These calculated values have been blurred a little, so none is exact

Compound, Symmetry, System, Method, Remark, Result
β-Ga2O3, C2/m, N on O's site next to a vacancy of O, approximate DFT-HSE06, -, association energy (positive = bound) for Fermi level in the middle of the gap 1.08 eV
monoclinic HfO2, P21/c, Sn on Hf's site next to interstitial Cu, approximate DFT-HSE06, some electrons of Sn_Hf–Cu_i(-3) may be the host's own; the host may rearrange around Sn_Hf–Cu_i(-3), E(-/3-) - E_VBM 5.45 eV
α-Al2O3, R-3c, N on O's site next to Zr on Al's site, approximate DFT-HSE06, -, association energy (positive = bound) for Fermi level in the middle of the gap 0.88 eV
wurtzite GaN, P63mc, As on N's site next to Be on Ga's site, approximate DFT-HSE06, As_N–Be_Ga(+4) can rearrange into a lower defect; As_N–Be_Ga(+4) has rearranged away from the named sites; As_N–Be_Ga(+4) may not be converged; As_N–Be_Ga can rearrange into a lower defect, association energy (positive = bound) for (As_N–Be_Ga)[4+] from As_N[+] + Be_Ga[0] + 3 h⁺ 2.47 eV